crystal & symmetry & system & method & remark & result \\
\hline
Ba2Ge2Ir2Rh5 & C2/m & - & ML-DFT (r2SCAN) & - & formation energy per atom -0.4 eV/atom \\
La3UO6Br3 & P63/m & - & ML-DFT (r2SCAN) & - & static relative permittivity 20 \\
ErAs in contact with ZnO(10-10) & - & - & ML-r2SCAN with HSE06 band edges & this method failed a lab check; 4f levels left out & n-type Schottky barrier height -0.1 eV \\
Fddd InOF(011) on Fm-3m ZrO2(110), fit 2 & - & - & ML-r2SCAN+rVV10 with HSE06 band edges & - & valence-band offset (InOF minus ZrO2) -0.8 eV \\
RbTi8NbGa26AlO5 & I4mm & (001) surface & ML-RPBE & - & DFT-RPBE OH adsorption energy -0.2 eV \\
Ba2V2O7 & C2/m & Sc on V's site & ML-r2SCAN with HSE06 band edges & further charges may be stable & charge-state transition level (0/-) referenced to the VBM 1.9 eV \\
Pt(111) in contact with MgO(110) & - & - & ML-r2SCAN+rVV10 with HSE06 band edges & - & n-type Schottky barrier height 3.6 eV \\
β-AlGaO3/β-Al0.75In0.5Ga0.75O3 heterostructure, pseudomorphic on β-Al0.5Ga1.5O3(010) & - & - & an ML model of a dielectric-dependent hybrid + spin-orbit coupling & this method failed a lab check & conduction-band offset (β-Al0.75In0.5Ga0.75O3 minus β-AlGaO3) -1.2 eV \\
Ga2Te5 & I4/m & I-on-Te substitution & ML-r2SCAN+rVV10 with HSE06 band edges & further charges may be stable & charge-state transition level (+/0) referenced to the VBM 1.4 eV \\
Al & I4/mmm & dilute limit of Ag doping & ML-DFT (r2SCAN) & - & enthalpy of dissolution of the solute from its elemental form 0.3 eV \\
Co(0001) in contact with CaF2(111) & - & - & ML-r2SCAN+rVV10 with HSE06 band edges & - & n-type Schottky barrier height 3.8 eV \\
a-C46H42N8Si4 (mass density 2.760 g cm⁻³) & - & - & ML-r2SCAN+rVV10 & a learned potential made the glass & formation energy 0.2 eV/atom \\
InTi4Se8 & R-3m & - & ML-hybrid DFT (HSE06) & - & predicted band gap 0.0 eV \\
MnCoAl2 & Cm & - & ML-DFT (r2SCAN) & - & free-carrier plasma frequency 2.9 eV \\
AlP/Al0.125Ga0.875As0.125P0.875 heterostructure, pseudomorphic on GaAs(001) & - & - & ML-HSE06 + spin-orbit coupling & this method failed a lab check & conduction-band offset (Al0.125Ga0.875As0.125P0.875 minus AlP) 0.4 eV \\
ZnAl2SiN4 & I-4 & - & ML-DFT (r2SCAN) & - & static relative permittivity 9 \\
PdCrO2 & R-3m & O vacancy migration, path: the easiest & ML-r2SCAN+U on a learned potential's paths & - & diffusion barrier 3.6 eV \\
Ag2S2O7 & P-1 & O self-interstitial, in the growth that favours it most & ML-r2SCAN with HSE06 band edges & further charges may be stable & defect formation energy E^f for a mid-gap Fermi level 1.4 eV \\
Rb2ZnSi2O6 & C2221 & - & ML-DFT (r2SCAN) & - & shear modulus 28 GPa \\
ScAuSn & F-43m & Sb-on-Sn substitution & ML-hybrid DFT (HSE06) & further charges may be stable & charge-state transition level (+/0) referenced to the VBM 0.3 eV \\
a-Si0.48Y0.44La0.08O1.04N0.47 & - & - & an ML model of a learned potential & - & density 4.3 g/cm^3 \\
HgCd3S4 & P-43m & Tl-on-Cd substitution & an ML model of the study of a defect (r2SCAN+rVV10, against HSE06's band edges, with one trapped carrier's self-interaction removed) & further charges may be stable & defect formation energy for a midgap Fermi level, minimized over the allowed atomic chemical potentials 0.0 eV \\
NiInTeO6 & P42nm & - & ML-r2SCAN+U & - & effective mass of a hole (m*h) 2.3 m₀ \\
Sr3Ti2O7(001) covered by PtSe2(0001) & - & - & ML-r2SCAN+rVV10 with HSE06 band edges & this method failed a lab check & n-type Schottky barrier height 2.7 eV \\
La3Sn7 in contact with InGaAs2(001) & - & - & ML-r2SCAN with HSE06 band edges & this method failed a lab check & n-type Schottky barrier height -0.4 eV \\
Sr3AlSb3 & Cmce & Li-on-Sr substitution & ML-hybrid DFT (HSE06) & further charges may be stable & charge-state transition level (0/-) referenced to the VBM 0.1 eV \\
Sr4RhAs & P21/c & - & ML-DFT (r2SCAN) & - & formation energy per atom -0.6 eV/atom \\
P-31m BaSb2O6(11-20) on Fm-3m CaSe(100), fit 2 & - & - & ML-r2SCAN+rVV10 with HSE06 band edges & - & valence-band offset (BaSb2O6 minus CaSe) -2.9 eV \\
amorphous Mg50Al39Si11 oxide & - & - & ML-DFT (r2SCAN) & a learned potential made the glass & predicted band gap including tail states 3.8 eV \\
(101) BaY2O4 surface & Pnma & from the bulk band edges & ML-hybrid DFT (HSE06) & - & ionisation energy 5.6 eV \\
Mg in contact with AlAs(110) & - & - & ML-DFT (r2SCAN) & - & interfacial energy σ 0.1 J m-2 \\
(001) NaLiGeWN4 surface & I-4 & from the bulk band edges & ML-hybrid DFT (HSE06) & - & ionisation energy 6.0 eV \\